Values estimated by a neural network for real and hypothetical materials (not simulated directly):

When Y3HoZn (C2/m, no. 12) is calculated with ML-DFT-r2SCAN, the C11 is 83 GPa.
When K3MoO4 (Cmmm, no. 65) is calculated with ML-DFT-r2SCAN, the hole effective mass along [001] is 7.2 m₀.
We ran ML-DFT-r2SCAN on Sr7Ca14InSn28Pd21Rh7 (Cmmm) and found that its interband contribution to ε2 at 0.75 eV is 35.2.
We ran ML-r2SCAN+rVV10 on RbLa7Sb4Bi4 (R-3m, no. 166) and found that its mass density is 6.71 g/cm3.